Machine-learning estimates, not calculations

P4/nmm LaOBr(001) on I4/mcm TlSe(211) was studied in surrogate r²SCAN+rVV10, where its work of separation per unit area equals 0.21 J/m^2.

B1 MgO(100) covered by orthorhombic YGe$_{3}$(001) was studied in surrogate r²SCAN+rVV10 (remark: this method failed a lab check: work of separation), where its work of separation per unit area equals 0.72 J/m^2.

R-3m KErTe2(0001) on F-43m GaP(111)B was studied in surrogate r²SCAN+rVV10, where its work of separation per unit area equals 0.58 J/m^2.

Within surrogate r²SCAN+rVV10, orthorhombic InI(010) covered by cubic V$_{3}$Sn(100) (remark: this method failed a lab check: work of separation) is found to have a work of separation per unit area of 1.43 J/m^2.